Surrogate-model predictions

Within surrogate r2SCAN+rVV10, hexagonal Ti2AlC (0001) grown on orthorhombic K2PtS2 (011) (remark: this method failed a lab check: work of separation) is found to have a work of separation of 2.05 J/m².
Within surrogate r2SCAN+rVV10, tetragonal InBi (001) grown on cubic Co (100) is found to have a work of separation of 1.74 J/m².
Ni (001) on B-ended aluminium diboride-structured MgB2 (0001) was studied in surrogate r2SCAN+rVV10 (remark: this method has passed no lab check, and failed one on pairs that react), where its work of separation equals 5.28 J/m².
tetragonal MnIr (101) grown on trigonal SrGeTeO6 (11-20) was studied in surrogate r2SCAN+rVV10 (remark: this method failed a lab check: work of separation), where its work of separation equals 2.5 J/m².
Pb (111) on rock salt-structured KCl (110) was studied in surrogate r2SCAN+rVV10 (remark: this method failed a lab check: a work of adhesion's change between two substrates), where its work of separation equals 0.29 J/m².
cubic Au (100) grown on cubic Nb3Ge (100) was studied in surrogate r2SCAN+rVV10, where its work of separation equals 3.59 J/m².
Within surrogate r2SCAN+rVV10, tetragonal PaAs2 (001) grown on orthorhombic ZnCl2 (010) (remark: this method failed a lab check: work of separation) is found to have a work of separation of 0.72 J/m².
Within surrogate r2SCAN+rVV10, cubic ScAs (100) grown on rhombohedral SnSb2Te4 (0001) (remark: this method failed a lab check: work of separation) is found to have a work of separation of 0.46 J/m².